Task: estimate the ML-DFT (PBEsol) result for a (010) slab of Al2GaScZn4O10 [P21/c].
Answer: VBM depth below vacuum 6.3 eV

Task: estimate the ML-DFT (r2SCAN) result for Ru at infinite dilution in Fe (iron) [P63/mmc].
Answer: enthalpy of solution from the pure element 0.2 eV

Q: What does ML-r2SCAN+rVV10 give for spinel ZnCr2O4 (100) with a cubic CoSi (100) overlayer (remark: this method failed a lab check)?
A: The work of separation per unit area is 2.3 J m⁻².

Q: What does ML-r2SCAN+rVV10 give for Sn4MgCa7Se16 [I-4m2]?
A: The E_form is -1.4 eV/atom.

Task: estimate the ML model of a learned potential result for a-S-Ge-Si-Se (33 at.% Ge, 21 at.% Si and 6 at.% Se, balance S).
Answer: density ρ 2.8 g/cm^3

Task: estimate the ML-DFT (r2SCAN) result for the NbCrN/diamond (001) interface.
Answer: interfacial energy per unit area (γ_int) 3.2 J m⁻²

Q: What does ML-r2SCAN+rVV10 with HSE06 band edges give for CaCu5-type YCo5 (0001)/rhombohedral Ga2O3 (0001) (remark: this method failed a lab check)?
A: The n-type Schottky barrier is 0.8 eV.

Q: What does ML-DFT (r2SCAN) give for PuScCdO6 [P-31c]?
A: The modulus of rigidity is 44 GPa.

Task: estimate the ML-DFT (r2SCAN) result for VOsSi [P-62m].
Answer: predicted bandgap energy 0.0 eV

Task: estimate the ML-DFT (r2SCAN) result for a (10-17) slab of ordered Sr0.5Ca0.5Te [R-3m].
Answer: VBM depth below vacuum 4.7 eV

Q: What does ML-r2SCAN+rVV10 give for a-Si-P-Ga-O (cation ratio Si:P:Ga = 85:11:4) (remark: a learned potential made the glass)?
A: The energy of formation ΔE_f is -2.9 eV/atom.

Task: estimate the ML-r2SCAN+rVV10 result for X2 oxyorthosilicate-structured Y2SiO5 (001) with a TiN (001) overlayer (remark: this method failed a lab check).
Answer: interface separation energy 1.1 J m⁻²